A fitted model's guesses for known or invented materials

## Sr2HfTa3O7 [I4mm]
ML-DFT-r2SCAN results
ρλ figure of merit along the worst transport axis: 315 ×10⁻¹⁶ Ω m²

## tetragonal MnNi6Ga [P4/mmm]
ML-DFT-r2SCAN results
elastic constant C11: 267 GPa

## orthorhombic V3In4MoRh4Au [Imm2]
ML-DFT-r2SCAN results
theoretical density: 10.0 g/cm^3

## trigonal Ba2Mg5O8(NbO4)4 [P-3]
ML-r2SCAN+U results
magnetic moment: 0.000 μ_B/atom